Machine-learning estimates, not calculations

At the ML-predicted HSE level, a K<sub>B</sub>-Mo<sub>B</sub> pair in h-boron nitride in P6<sub>3</sub>/mmc, no. 194 shows an association energy ((K<sub>B</sub>–Mo<sub>B</sub>)<sup>+</sup> from K<sub>B</sub><sup>0</sup> + Mo<sub>B</sub><sup>+</sup>, positive if bound) of 2.38 eV.